Estimates from a network trained on simulations for possibly hypothetical materials (not calculations).

At the ML-r2SCAN level, LaAg2SbO2Se2 (P4mm) (remark: without LO-TO splitting) shows a top optical phonon of 448 cm⁻¹.
According to ML-r2SCAN+U, ZnNiF6 (R-3) (remark: without LO-TO splitting) has a top optical phonon of 638 cm⁻¹.
At the ML-HSEsol level, BGa (F-43m) (remark: without LO-TO splitting) shows a top optical phonon of 765 cm⁻¹.
At the ML-r2SCAN level, O11PbTl8Zr3 (Pnma) (remark: without LO-TO splitting) shows a top optical phonon of 663 cm⁻¹.
At the ML-r2SCAN level, AgCe2Ir18O4Se2 (P-31m) (remark: without LO-TO splitting) shows a top optical phonon of 457 cm⁻¹.
According to ML-r2SCAN+U, KO8S2Tc (P-3) (remark: without LO-TO splitting) has a top optical phonon of 1245 cm⁻¹.
At the ML-r2SCAN level, Ag2O (Cmcm) (remark: without LO-TO splitting) shows a top optical phonon of 499 cm⁻¹.
According to ML-r2SCAN, Zn2MoSiN4 (Pm) (remark: without LO-TO splitting) has a top optical phonon of 903 cm⁻¹.